Surrogate-model predictions

At the ML-estimated r2SCAN+rVV10 level, Os(0001) in contact with Mo-terminated A15-structured Mo3Si(110) (remark: this method has passed no lab check, and failed one on pairs that react) shows an interface separation energy of 5.29 J m⁻².